The ML-estimated melting point of SrAg$_3$ has a value of 1000 K.